Predictions of a model fitted to DFT for known or invented materials:

Q: What does ML-r2SCAN meta-GGA give for a (0001)-oriented surface of Tb$_{2}$In$_{9}$Cu$_{7}$Pd in R$\bar{3}$m, no. 166?
A: The WF is 4.27 eV.